Estimates for ideal, clean interfaces

Calculations on Pnma SrRuO3(010) on F-43m AlP(110) with surrogate r2SCAN+rVV10 (remark: this method failed a lab check: work of separation) yield a work of interfacial separation of 1.72 J m-2. Calculations on Fm-3m ScSb(100) on Im-3m V(110) with surrogate r2SCAN+rVV10 yield a work of interfacial separation of 2.82 J m-2. With surrogate r2SCAN+rVV10, we obtain for R-3m As(0001) on I41md NbP(001) a work of interfacial separation of 2.91 J m-2. Calculations on the Nb3B2(100)/PtAl(111) interface with surrogate r2SCAN+rVV10 yield a work of interfacial separation of 4.55 J m-2. Calculations on Pb(111) bonded to rhombohedral perovskite-structured LaAlO3(10−10) with surrogate r2SCAN+rVV10 (remark: this method failed a lab check: a work of adhesion's change between two substrates) yield a work of separation (WoS) of 0.49 J m-2. With surrogate r2SCAN+rVV10, we obtain for P63/mmc Tm(0001) on R-3c Ga2O3(0001) (remark: this method failed a lab check: work of separation) a work of interfacial separation of 3.16 J m-2. Calculations on the SrPd5(0001)/Al(111) interface with surrogate r2SCAN+rVV10 yield a work of interfacial separation of 4.39 J m-2. Calculations on Ir(001) bonded to Si-terminated W5Si3-structured Mo5Si3(110) with surrogate r2SCAN+rVV10 (remark: this method has passed no lab check, and failed one on pairs that react) yield a work of separation (WoS) of 4.83 J m-2. With surrogate r2SCAN+rVV10, we obtain for the PtSe2(0001)/MoB(001) interface a work of interfacial separation of 1.36 J m-2. With surrogate r2SCAN+rVV10, we obtain for the tetragonal MoO2(101)/Sb2TeSe2(0001) interface (remark: this method failed a lab check: work of separation) a work of interfacial separation of 0.54 J m-2. Calculations on the AlB2(0001)/NiTe2(0001) interface with surrogate r2SCAN+rVV10 yield a work of interfacial separation of 0.81 J m-2. Calculations on TiN(001) on Sr-ended SrVO3(001) (cubic perovskite structure) with surrogate r2SCAN+rVV10 (remark: this method has passed no lab check, and failed one on pairs that react) yield a work of separation (WoS) of 0.93 J m-2. With surrogate r2SCAN+rVV10, we obtain for the SrTl(100)/YSF(10-10) interface (remark: this method failed a lab check: work of separation) a work of interfacial separation of 0.88 J m-2. With surrogate r2SCAN+rVV10, we obtain for the Cs(100)/LiGa(100) interface a work of interfacial separation of 0.54 J m-2. Calculations on Pm-3m ScF3(110) on Ibam SiSe2(010) with surrogate r2SCAN+rVV10 yield a work of interfacial separation of 0.23 J m-2. Calculations on the LaScO3(100)/NaYS2(10-14) interface with surrogate r2SCAN+rVV10 yield a work of interfacial separation of 1.04 J m-2. With surrogate r2SCAN+rVV10, we obtain for the LaSe(100)/TiN(100) interface a work of interfacial separation of 1.08 J m-2. Calculations on the MgCu2(100)/NbGa3(101) interface with surrogate r2SCAN+rVV10 yield a work of interfacial separation of 2.89 J m-2. Calculations on the Bi3Se4(0001)/Pd4Se(001) interface with surrogate r2SCAN+rVV10 yield a work of interfacial separation of 1.99 J m-2. Calculations on Im-3m Mo(100) on Pm-3m TbMg(100) with surrogate r2SCAN+rVV10 yield a work of interfacial separation of 3.21 J m-2. With surrogate r2SCAN+rVV10, we obtain for Pm-3m HfRu(110) on R-3c FeBO3(0001) (remark: this method failed a lab check: work of separation) a work of interfacial separation of 2.71 J m-2. With surrogate r2SCAN+rVV10, we obtain for the MoP2(010)/tetragonal PbTiO3(100) interface (remark: this method failed a lab check: work of separation) a work of interfacial separation of 0.52 J m-2. With surrogate r2SCAN+rVV10, we obtain for the YIr2(111)/Ti(0001) interface a work of interfacial separation of 4.26 J m-2. With surrogate r2SCAN+rVV10, we obtain for the tetragonal GeO2(101)/SmSI(0001) interface a work of interfacial separation of 0.19 J m-2. With surrogate r2SCAN+rVV10, we obtain for the 1T'-MoTe2(001)/CsAgO(110) interface (remark: this method failed a lab check: work of separation) a work of interfacial separation of 0.4 J m-2. With surrogate r2SCAN+rVV10, we obtain for the ScPd3(110)/MgAg(111) interface a work of interfacial separation of 3.32 J m-2. Calculations on the TaIrTe4(001)/monoclinic ZrO2(111) interface with surrogate r2SCAN+rVV10 (remark: this method failed a lab check: work of separation) yield a work of interfacial separation of 0.41 J m-2. With surrogate r2SCAN+rVV10, we obtain for P4/mmm PdHg(110) on P63/mmc BaAgP(11-20) (remark: this method failed a lab check: work of separation) a work of interfacial separation of 1.37 J m-2. Calculations on Fm-3m Th(110) on Imma BaAg2(011) with surrogate r2SCAN+rVV10 yield a work of interfacial separation of 1.34 J m-2. Calculations on the Sr2Nb2O7(010)/RbNdO2(10-14) interface with surrogate r2SCAN+rVV10 yield a work of interfacial separation of 1 J m-2. With surrogate r2SCAN+rVV10, we obtain for the CuAlSe2(110)/BiFeO3(11-20) interface a work of interfacial separation of 1.62 J m-2. Calculations on the Co2Si(001)/NiSb(10-11) interface with surrogate r2SCAN+rVV10 yield a work of interfacial separation of 3.1 J m-2.